Values estimated by a neural network (not calculations).

Calculations on SrNi10P6 in Cmce with ML-DFT (r2SCAN) yield a shear elastic modulus of 68 GPa.
With ML-DFT (r2SCAN), we obtain for C5 Sn2 Ti6 in No. 164 a shear elastic modulus of 116 GPa.
With ML-DFT (r2SCAN), we obtain for Ni2 Pd1 Pt1 Si2 in No. 99 a shear elastic modulus of 73 GPa.
With ML-DFT (r2SCAN), we obtain for Mn5 Ni42 Rh28 Zn5 in No. 8 a shear elastic modulus of 95 GPa.
Calculations on Bi3 Ge1 Zr5 in No. 193 with ML-DFT (r2SCAN) yield a shear elastic modulus of 59 GPa.
With ML-DFT (r2SCAN), we obtain for Cu3Ni9Sb12Ru4 in P6122 a shear elastic modulus of 58 GPa.
Calculations on Ga4 Ir1 Mg1 in No. 140 with ML-DFT (PBEsol) yield a shear elastic modulus of 30.5 GPa.
With ML-DFT (PBEsol), we obtain for Ge3 Ni12 Sn1 in No. 229 a shear elastic modulus of 97 GPa.
Calculations on Au2 Cu2 Mn1 in No. 12 with ML-DFT (r2SCAN) yield a shear elastic modulus of 40.8 GPa.
Calculations on Ag1 Br6 Na1 Th1 in No. 166 with ML-r²SCAN+rVV10 yield a shear elastic modulus of 7.0 GPa.
Calculations on Ba12 Bi3 In2 Sr3 in No. 139 with ML-DFT (r2SCAN) yield a shear elastic modulus of 9.9 GPa.
Calculations on Al11 Pt4 Sc1 in No. 123 with ML-DFT (PBEsol) yield a shear elastic modulus of 62 GPa.
Calculations on Co2 Cr1 Na4 O8 Si1 in No. 1 with ML-r²SCAN+U yield a shear elastic modulus of 44.0 GPa.
Calculations on In1 Mo1 Pd4 in No. 47 with ML-DFT (r2SCAN) yield a shear elastic modulus of 71 GPa.
With ML-DFT (r2SCAN), we obtain for Cs1 Gd1 I6 K1 Rb1 in No. 7 a shear elastic modulus of 4.22 GPa.
With ML-DFT (r2SCAN), we obtain for Ir1 Rh11 in No. 129 a shear elastic modulus of 175 GPa.
With ML-r²SCAN+U, we obtain for Ni2 O4 Zr1 in No. 14 a shear elastic modulus of 78 GPa.
With ML-DFT (r2SCAN), we obtain for Ga1 Hf2 Mo2 Nb1 in No. 69 a shear elastic modulus of 65 GPa.
Calculations on B8 Nb7 O32 Re1 in No. 121 with ML-DFT (r2SCAN) yield a shear elastic modulus of 135 GPa.
With ML-DFT (r2SCAN), we obtain for Ge4 Sc2 V3 in No. 62 a shear elastic modulus of 94 GPa.
With ML-DFT (r2SCAN), we obtain for Al1 Ga2 In2 N1 Zr3 in No. 38 a shear elastic modulus of 51 GPa.
With ML-DFT (r2SCAN), we obtain for In4 Pt3 Sc3 Si4 Sn9 in No. 99 a shear elastic modulus of 31.1 GPa.
With ML-DFT-LDA, we obtain for Co1 Fe6 Pt2 Rh1 in No. 65 a shear elastic modulus of 94 GPa.
With ML-r²SCAN+rVV10, we obtain for F32 Ga3 O3 Rb1 Sb6 in No. 53 a shear elastic modulus of 20.0 GPa.